Compound	Symmetry	System	Theory	Thermal diffusivity α (lattice only) [mm²/s]
magnesium gallium selenide	I-42m	temperature: 300 K	ML-r²SCAN+rVV10	6.7